Formula  Space group  System  Theory  Percentage contribution of four-phonon processes to the scattering of heat-carrying phonons
Ba2UO2(SbO4)2  P-1  at 300 K  ML-r2SCAN  14.7